ML-HSE06 predicts that Ga2CaO4 in Ama2 has a reflectance R (hν < Eg) of 0.08.
ML-HSE06 gives BaAgScS3 in P2_1/m a reflectance R (hν < Eg) of 0.18.
ML-r²SCAN+U and HSE06 gives Ba2VOH6 in I-42m a reflectance R (hν < Eg) of 0.11.
ML-HSE06 gives Ba5Mn2W3O16 in P-3m1 a reflectance R (hν < Eg) of 0.13.
ML-r²SCAN and r²SCAN+rVV10 predicts that Ba4Sb2Te in Pbam has a reflectance R (hν < Eg) of 0.22.
ML-r²SCAN and r²SCAN+rVV10 gives W2MoSe2S4 in P3m1 a reflectance R (hν < Eg) of 0.29.
ML-r²SCAN and r²SCAN+rVV10 predicts that K5S2I in I4/mcm has a reflectance R (hν < Eg) of 0.08.
ML-HSE06 predicts that InMnF6 in R-3 has a reflectance R (hν < Eg) of 0.046.
ML-HSE06 gives La4TiO4Se4 in C2/m a reflectance R (hν < Eg) of 0.19.
ML-HSE06 predicts that Rb3P in P6_3/mmc has a reflectance R (hν < Eg) of 0.17.
ML-HSE06 predicts that BaCs2Cl8 in P2/c has a reflectance R (hν < Eg) of 0.08.
ML-HSE06 predicts that Tm5Nb2O12 in Pnnm has a reflectance R (hν < Eg) of 0.12.
ML-HSE06 predicts that RhPSe in P2_13 has a reflectance R (hν < Eg) of 0.36.
ML-r²SCAN and r²SCAN+rVV10 predicts that Ba6Hg4Se5F10 in C2/m has a reflectance R (hν < Eg) of 0.12.
ML-r²SCAN predicts that SrAlGe5O2N7 in P1 has a reflectance R (hν < Eg) of 0.12.
ML-HSE06 gives RbZnF3 in Pm-3m a reflectance R (hν < Eg) of 0.042.